At the ML-r2SCAN level, Ti2Al5Ge (P-4m2) shows a shear modulus of 101 GPa.
At the ML-r2SCAN level, La<sub>7</sub>N<sub>2</sub>Sn<sub>3</sub> (#65) shows a shear modulus of 33.5 GPa.
At the ML-r²SCAN+rVV10 level, AsGe<sub>4</sub>S<sub>7</sub> (#164) shows a shear modulus of 21.9 GPa.
According to ML-r2SCAN, B<sub>4</sub>Ba<sub>2</sub>HoOsSr<sub>4</sub> (#165) has a shear modulus of 11.2 GPa.
According to ML-r2SCAN, Mg2Cd2Te3Se (C2) has a shear modulus of 14.5 GPa.
According to ML-r²SCAN+rVV10, CsRbS<sub>4</sub>Sm<sub>2</sub> (#51) has a shear modulus of 26.3 GPa.
According to ML-r²SCAN+rVV10, LiNpCrSO3 (Cm) has a shear modulus of 57 GPa.
According to ML-r2SCAN, La<sub>2</sub>PdPtSr<sub>6</sub> (#225) has a shear modulus of 13.7 GPa.
According to ML-r²SCAN+rVV10, Ba<sub>3</sub>Ga<sub>2</sub>O<sub>6</sub> (#15) has a shear modulus of 29.6 GPa.
At the ML-r²SCAN+rVV10 level, GaPdSr<sub>2</sub> (#160) shows a shear modulus of 6.6 GPa.
According to ML-r2SCAN, K3Na3Ba2Sr4Pt18Ge18 (Cmm2) has a shear modulus of 30.4 GPa.
According to ML-r²SCAN+rVV10, CsSn7Se12S2 (P-3) has a shear modulus of 9.6 GPa.